Values estimated by a neural network for real and hypothetical materials (not simulated directly).

We ran ML-r2SCAN on TiRuScIn (F4̄3m, No. 216) and found that its bulk modulus is 137 GPa.